1. Al₃As₄P₃ in Pm, monoclinic: ML-r²SCAN+rVV10 estimated band gap 0.94 eV
2. Ba-Ti-Fe compound Ba₂TiFe₃ in C2/c, monoclinic: ML-DFT (LDA) bulk modulus 40.8 GPa